Estimates for ideal, clean interfaces

{"formula": "rhombohedral MoB₂(101̄4)/L12-ordered CuAu₃(110)", "xc": "surrogate r²SCAN+rVV10", "separation work [J/m2]": 2.71}